Q: What does ML-r²SCAN+U give for a neutral O vacancy in Ca2VGaO5 (space group Fmm2) (O-rich)?
A: The unrelaxed formation energy is 5.4 eV.

Q: What does ML-r2SCAN meta-GGA give for a neutral Se vacancy in Fe15Se19 (space group P6_3/m, No. 176) (Se-rich)?
A: The unrelaxed formation energy is 2.30 eV.